Compound  Space group  System  Method  Remark  Result
Cd₂HgS₃  Cc, monoclinic  La on the Hg site, optimal growth conditions for forming the defect  ML-r2SCAN+rVV10 with HSE06 band edges  further charges may be stable  formation energy with Fermi level in mid gap 0.98 eV
Cd₅Nb₂O₁₄Sb₂Se  P1̄, triclinic  N on the Se site, optimal growth conditions for forming the defect  ML-r2SCAN with HSE06 band edges  further charges may be stable  formation energy with Fermi level in mid gap 3.95 eV
Ga4Sb3As  I-42m  interstitial H  an ML model of the study of a defect (r2SCAN+rVV10, against HSE06's band edges)  further charges may be stable  defect's formation energy in mid-gap, under the growth that favours it 1.99 eV
Cd₂Se₃Zn  Imm2, orthorhombic  Co on the Zn site, optimal growth conditions for forming the defect  ML-r2SCAN+rVV10 with HSE06 band edges  further charges may be stable  formation energy with Fermi level in mid gap 0.14 eV
Ag₄Rb₂S₃  C2/m, monoclinic  Sr on the Rb site, optimal growth conditions for forming the defect  ML-r2SCAN with HSE06 band edges  further charges may be stable  formation energy with Fermi level in mid gap 0.91 eV
P2TeS6  R3  interstitial H, in the growth that favours it most  ML-r2SCAN+rVV10 with HSE06 band edges  further charges may be stable  formation energy with Fermi level in mid gap 1.01 eV
BBi₃O₉Te  P6₃, hexagonal  Sn on the Bi site, optimal growth conditions for forming the defect  ML-r2SCAN with HSE06 band edges  further charges may be stable  formation energy with Fermi level in mid gap 1.78 eV
HfK₂Te₄  Pbca, orthorhombic  N on the Te site  an ML model of the study of a defect (r2SCAN+rVV10, against HSE06's band edges)  further charges may be stable  defect's formation energy in mid-gap, under the growth that favours it 2.44 eV
O₂₈Os₄Sr₁₃Ti  Pc, monoclinic  Be in an interstitial position  an ML model of the study of a defect (r2SCAN, against HSE06's band edges, with one trapped carrier's self-interaction removed)  further charges may be stable  defect's formation energy in mid-gap, under the growth that favours it 1.06 eV
Au2Ge  Fm-3m  B on Ge's site, in the growth that favours it most  ML-r2SCAN with HSE06 band edges  further charges may be stable  formation energy with Fermi level in mid gap 2.17 eV
MgS₄Tb₂  Pca2₁, orthorhombic  missing Mg atom, optimal growth conditions for forming the defect  ML-r2SCAN with HSE06 band edges  further charges may be stable  formation energy with Fermi level in mid gap 1.22 eV
PtSeSn  Pca2₁, orthorhombic  Zn in an interstitial position, optimal growth conditions for forming the defect  ML-r2SCAN with HSE06 band edges  further charges may be stable  formation energy with Fermi level in mid gap 1.68 eV
Ga2B4O9  P-3c1  interstitial Li  an ML model of the study of a defect (r2SCAN, against HSE06's band edges, with one trapped carrier's self-interaction removed)  further charges may be stable  defect's formation energy in mid-gap, under the growth that favours it 1.12 eV
FeTe  F4̄3m, cubic  N on the Te site, optimal growth conditions for forming the defect  ML-r2SCAN+rVV10 with HSE06 band edges  further charges may be stable  formation energy with Fermi level in mid gap 2.17 eV
F₄Ge  P2₁/c, monoclinic  Rh on the Ge site, optimal growth conditions for forming the defect  ML-r2SCAN with HSE06 band edges  further charges may be stable  formation energy with Fermi level in mid gap 0.96 eV
Cd₃SSe₂  Cc, monoclinic  Se interstitial, optimal growth conditions for forming the defect  ML-r2SCAN+rVV10 with HSE06 band edges  further charges may be stable  formation energy with Fermi level in mid gap 1.74 eV
GeSb₄Se₇  P2₁/m, monoclinic  Mg in an interstitial position, optimal growth conditions for forming the defect  ML-r2SCAN+rVV10 with HSE06 band edges  further charges may be stable  formation energy with Fermi level in mid gap 1.16 eV
Ba2S3  I41md  Pt on Ba's site, in the growth that favours it most  ML-r2SCAN+rVV10 with HSE06 band edges  further charges may be stable  formation energy with Fermi level in mid gap 2.06 eV
Ba₃O₉Sc₄  R3̄m, rhombohedral  O interstitial, optimal growth conditions for forming the defect  ML-r2SCAN with HSE06 band edges  further charges may be stable  formation energy with Fermi level in mid gap 0.65 eV
GGG (Ga₅Gd₃O₁₂)  -  Cr on the Ga site, optimal growth conditions for forming the defect  ML-r2SCAN with HSE06 band edges  further charges may be stable  formation energy with Fermi level in mid gap 0.06 eV
Co₄Fe₆Fr₅S₁₅  P3̄m1, trigonal  N in an interstitial position  an ML model of the study of a defect (r2SCAN, against HSE06's band edges)  further charges may be stable  defect's formation energy in mid-gap, under the growth that favours it 2.79 eV
Be6Zn3Cd2HgTe12  P1  Be vacancy, in the growth that favours it most  ML-r2SCAN+rVV10 with HSE06 band edges  further charges may be stable  formation energy with Fermi level in mid gap -0.03 eV
Al₂O₇Pb₂  C2/c, monoclinic  Cu in an interstitial position, optimal growth conditions for forming the defect  ML-r2SCAN with HSE06 band edges  further charges may be stable  formation energy with Fermi level in mid gap 0.22 eV
Cu2CdGeSeS3  Cm  interstitial H  an ML model of the study of a defect (r2SCAN, against HSE06's band edges)  further charges may be stable  defect's formation energy in mid-gap, under the growth that favours it 1.57 eV
AsMg₃N  Pnma, orthorhombic  Zn on the Mg site  an ML model of the study of a defect (r2SCAN, against HSE06's band edges)  further charges may be stable  defect's formation energy in mid-gap, under the growth that favours it 0.63 eV
Ta2O5  C2/c  interstitial Ag  an ML model of the study of a defect (r2SCAN, against HSE06's band edges)  further charges may be stable  defect's formation energy in mid-gap, under the growth that favours it 1.62 eV
NdO₄P  I4₁/amd, tetragonal  missing O atom, optimal growth conditions for forming the defect  ML-r2SCAN with HSE06 band edges  further charges may be stable  formation energy with Fermi level in mid gap 1.23 eV
Al₃As₉BaBe₆Sr₂  P6₃, hexagonal  missing As atom, optimal growth conditions for forming the defect  ML-r2SCAN with HSE06 band edges  further charges may be stable  formation energy with Fermi level in mid gap 1.98 eV
Cu₂P₇  C2/m, monoclinic  Ge on the P site  an ML model of the study of a defect (r2SCAN, against HSE06's band edges)  further charges may be stable  defect's formation energy in mid-gap, under the growth that favours it 0.41 eV
CdTe  P6₃mc, hexagonal  P on the Te site  an ML model of the study of a defect (r2SCAN+rVV10, against HSE06's band edges)  further charges may be stable  defect's formation energy in mid-gap, under the growth that favours it 0.45 eV
Al₂Cu₂SeTe₃  C2, monoclinic  F on the Se site, optimal growth conditions for forming the defect  ML-r2SCAN+rVV10 with HSE06 band edges  further charges may be stable  formation energy with Fermi level in mid gap 2.60 eV
ZnV2O6  Pbcn  interstitial Ga  an ML model of the study of a defect (r2SCAN, against HSE06's band edges)  further charges may be stable  defect's formation energy in mid-gap, under the growth that favours it 0.11 eV